CeMn4O8 [C2/m], (010) surface, from the bulk band edges
functional: ML-r2SCAN+U
ionization potential (IP): 5.4 eV

GaSr<sub>2</sub>LiS<sub>4</sub>(10-4) slab [P2<sub>1</sub>/m, monoclinic], from the bulk band edges
functional: ML-HSE06
ionization potential (IP): 5.0 eV

Al<sub>2</sub>GeSe<sub>4</sub>(10-11) slab [P-3m1, trigonal], from the bulk band edges
functional: ML-HSE06
ionization potential (IP): 5.3 eV

FeMg<sub>2</sub>Na<sub>2</sub>H<sub>8</sub>(100) slab [Pbam, orthorhombic], from the bulk band edges
functional: ML-HSE06
ionization potential (IP): 5.3 eV

Ni<sub>2</sub>SiO<sub>4</sub> spinel(100) slab, from the bulk band edges
functional: ML-HSE06
ionization potential (IP): 8.3 eV

Cu<sub>6</sub>GeWS<sub>8</sub>(331) slab [F-43m, cubic], from the bulk band edges
functional: ML-r2SCAN
ionization potential (IP): 5.1 eV

MnLiF<sub>4</sub>(010) slab [P2<sub>1</sub>/c, monoclinic], from the bulk band edges
functional: ML-r2SCAN
ionization potential (IP): 7.7 eV

NbCrBa<sub>2</sub>O<sub>6</sub>(111) slab [Fm-3m, cubic], from the bulk band edges
functional: ML-HSE06
ionization potential (IP): 4.6 eV

Ga<sub>4</sub>As<sub>3</sub>P(100) slab [P-43m, cubic], from the bulk band edges
functional: ML-r2SCAN+rVV10
ionization potential (IP): 5.0 eV

Al<sub>2</sub>SrAs<sub>2</sub>O<sub>7</sub>(10-11) slab [R32, rhombohedral], from the bulk band edges
functional: ML-r2SCAN
ionization potential (IP): 5.9 eV

Fe<sub>4</sub>Rb<sub>2</sub>O<sub>7</sub>(10-13) slab [P-31m, trigonal], from the bulk band edges
functional: ML-r2SCAN+U
ionization potential (IP): 4.7 eV

Sr<sub>2</sub>O<sub>3</sub>(10-1) slab [P2<sub>1</sub>/c, monoclinic], from the bulk band edges
functional: ML-r2SCAN
ionization potential (IP): 4.0 eV

CaMg<sub>3</sub>Se<sub>4</sub>(110) slab [Pmn2<sub>1</sub>, orthorhombic], from the bulk band edges
functional: ML-r2SCAN
ionization potential (IP): 6.3 eV

Ba2YScIn2Te8 [P2/m], (100) surface, from the bulk band edges
functional: ML-r2SCAN+rVV10
ionization potential (IP): 4.9 eV

Zn<sub>3</sub>Tl<sub>4</sub>F<sub>10</sub>(105) slab [I4/mmm, tetragonal], from the bulk band edges
functional: ML-r2SCAN+rVV10
ionization potential (IP): 6.6 eV

Hf<sub>3</sub>CeO<sub>8</sub>(102) slab [P-1, triclinic], from the bulk band edges
functional: ML-HSE06
ionization potential (IP): 7.3 eV

Ti<sub>2</sub>CuLaO<sub>8</sub>(010) slab [P-1, triclinic], from the bulk band edges
functional: ML-HSE06
ionization potential (IP): 7.4 eV

V<sub>2</sub>TiO<sub>5</sub>(010) slab [Pmmn, orthorhombic], from the bulk band edges
functional: ML-HSE06
ionization potential (IP): 6.1 eV

Na<sub>2</sub>CsAs(001) slab [Pmma, orthorhombic], from the bulk band edges
functional: ML-r2SCAN
ionization potential (IP): 1.7 eV

BiLuCl<sub>6</sub>(001) slab [Amm2, orthorhombic], from the bulk band edges
functional: ML-HSE06
ionization potential (IP): 8.5 eV

LiSr3PaO6 [R-3c], (11-26) surface, from the bulk band edges
functional: ML-HSE06
ionization potential (IP): 4.9 eV

Ca<sub>4</sub>O<sub>2</sub>F<sub>6</sub>(010) slab [Cmmm, orthorhombic], from the bulk band edges
functional: ML-HSE06
ionization potential (IP): 6.6 eV

Hg(OK)F [P212121], (100) surface, from the bulk band edges
functional: ML-r2SCAN
ionization potential (IP): 5.1 eV

Y3SbSe6 [Cmc21], (110) surface, from the bulk band edges
functional: ML-r2SCAN
ionization potential (IP): 5.3 eV